ML-DFT-r2SCAN gives Li₈Hf₄SnGe₃O₂₀ (space group C2/m) a predicted band gap of 4.35 eV.
ML-r2SCAN+rVV10 gives Cs₄HBr₂Cl (space group P2/m) a predicted band gap of 3.62 eV.
ML-DFT-r2SCAN predicts that the yttrium tungsten tin germanide Y₄W₂SnGe₄ (space group C2/m) has a predicted band gap of 0.00 eV.
ML-r2SCAN+rVV10 predicts that SnGeO3 (space group P21/c) has a predicted band gap of 2.17 eV.
ML-DFT-r2SCAN predicts that the zirconium vanadium chromium arsenide Zr₄V₃CrAs₄ (space group Pm) has a predicted band gap of 0.00 eV.
ML-DFT-r2SCAN predicts that the lanthanum iridium nickel phosphide La₂Ir₄NiP₃ (space group P4̄m2) has a predicted band gap of 0.00 eV.
ML-DFT-r2SCAN predicts that the calcium nickel gold nitride Ca₂NiAuN (space group P4/mmm) has a predicted band gap of 0.00 eV.
ML-DFT-r2SCAN predicts that Mg3In2Ge3O12 (space group Pnma) has a predicted band gap of 3.24 eV.